Learned estimates of DFT results for known or invented materials (not calculations)

1. orthorhombic AlMo3N5 (No. 25): ML-r²SCAN heat of formation -0.75 eV/atom
2. Co13Ni2 (P-1): ML-r²SCAN heat of formation 0.01 eV/atom
3. rhombohedral Y2In7 (No. 166): ML-r²SCAN heat of formation -0.38 eV/atom
4. LaBiHfS5 (Pc): ML-r2SCAN+rVV10 heat of formation -1.60 eV/atom
5. Zr2Ni9Zn (P4/mmm): ML-r²SCAN heat of formation -0.32 eV/atom
6. orthorhombic K2ZrSe3 (No. 36): ML-r²SCAN heat of formation -1.54 eV/atom
7. tetragonal AlN2Fe (No. 115): ML-r²SCAN heat of formation -0.79 eV/atom
8. orthorhombic BaH2Cl4 (No. 70): ML-r2SCAN+rVV10 heat of formation -1.63 eV/atom